Formula	Space group	System	Theory	Remark	Acceptor level (0/1-) above Ev [eV]
Mo2SeS3	P3m1	Ni on Mo's site	ML-r2SCAN+rVV10 with HSE06 band edges	further charges may be stable	0.7
Ba3 Sn2	P43212, no. 96	Sb substitutional on Sn	ML-r2SCAN with HSE06 band edges	further charges may be stable	0.7
Al1 Co2 Ga1 S2 Se2	C2, no. 5	missing S atom	ML-DD-RSH-CAM	further charges may be stable	1.9
I1 O9 V2 Y1	Pbcm, no. 57	missing O atom	ML-DD-RSH-CAM	further charges may be stable	4.0
Co1 Fe3 S4	P1, no. 1	C substitutional on S	ML-r2SCAN+rVV10 with HSE06 band edges	further charges may be stable	0.9
Cd1 P2 Si1	Pna21, no. 33	Se substitutional on P	ML-r2SCAN with HSE06 band edges	further charges may be stable	2.0
Ni1 Sb1 Sc1	F-43m, no. 216	Sn substitutional on Sb	ML-HSE06	further charges may be stable	0.0
luzonite-type Ga3InN4	-	native N interstitial	ML-HSE06	further charges may be stable	2.2
AgSiS2	Cc	Si on S's site	ML-r2SCAN with HSE06 band edges	further charges may be stable	1.2
MgSb2O4	P42/mbc	F on O's site	ML-r2SCAN with HSE06 band edges	further charges may be stable	3.3
As4 Cd2 Ge1 Si1	I-4, no. 82	B substitutional on Si	ML-r2SCAN+rVV10 with HSE06 band edges	further charges may be stable	0.0
As1 Sc3 Se6	P63/mcm, no. 193	Sc on the Se site	ML-r2SCAN+rVV10 with HSE06 band edges	further charges may be stable	1.2
GeS2	I41/acd	F on S's site	ML-r2SCAN+rVV10 with HSE06 band edges	further charges may be stable	2.0
BaMg(CO3)2	R-3c	Fe on Mg's site	ML-r2SCAN with HSE06 band edges	further charges may be stable	5.3
Al1 Ga1 Mg1 O6 Sn1	Pna21, no. 33	C substitutional on O	ML-r2SCAN with HSE06 band edges	further charges may be stable	3.1
N2 Rb1	Immm, no. 71	Rb on the N site	ML-r2SCAN with HSE06 band edges	further charges may be stable	1.6
Ag2 Hf4 O9	C2/m, no. 12	missing Ag atom	ML-HSE06	further charges may be stable	0.6
Ba2 Bi1 In1 S5	Cmc21, no. 36	Pb substitutional on Bi	ML-r2SCAN+rVV10 with HSE06 band edges	further charges may be stable	0.6
Ca2 H1 O3 Y1	P4/nmm, no. 129	missing H atom	ML-r2SCAN with HSE06 band edges	further charges may be stable	4.0
beta-SnB4O7	-	N substitutional on O	ML-r2SCAN with HSE06 band edges	further charges may be stable	1.1
Cu2 Mg1 S4 Sn1	I-42m, no. 121	Al substitutional on Sn	ML-r2SCAN with HSE06 band edges	further charges may be stable	0.1
RbTlSe	P3m1	Tl on Rb's site	ML-r2SCAN+rVV10 with HSE06 band edges	further charges may be stable	1.6
Cd1 Te2 Zn1	R3m, no. 160	Mg substitutional on Cd	ML-r2SCAN+rVV10 with HSE06 band edges	further charges may be stable	2.0
Bi3 Ga1 Se6	Cmc21, no. 36	Ga on the Se site	ML-DD-RSH-CAM	further charges may be stable	1.1
O5 Ta2	C2/c, no. 15	Re substitutional on Ta	ML-r2SCAN with HSE06 band edges	further charges may be stable	3.5
As2 Mg1	Pna21, no. 33	missing As atom	ML-r2SCAN+rVV10 with HSE06 band edges	further charges may be stable	1.0
In1 O4 Ta1	P2/c, no. 13	Ti substitutional on Ta	ML-DD-RSH-CAM	further charges may be stable	2.1
Lu1 O4 Ta1	P2/c, no. 13	La substitutional on Ta	ML-r2SCAN with HSE06 band edges	further charges may be stable	1.2
Ge1 Pb1 Se2	Pmc21, no. 26	missing Se atom	ML-HSE06	further charges may be stable	0.9
Li4NH	I41/a	N on Li's site	ML-r2SCAN with HSE06 band edges	further charges may be stable	2.1
F5 Sr1 Y1	C2/c, no. 15	Ti substitutional on Y	ML-HSE06	further charges may be stable	7.4
Ca1 O3 Ti1	R3c, no. 161	N substitutional on O	ML-r2SCAN with HSE06 band edges	further charges may be stable	1.9